## K<sub>2</sub>BeSiS<sub>4</sub> (Fddd)
ML-r2SCAN and r2SCAN+rVV10 results
static permittivity: 7.0

## LiBS<sub>2</sub>O<sub>8</sub> (P2/c)
ML-r2SCAN results
static permittivity: 4.87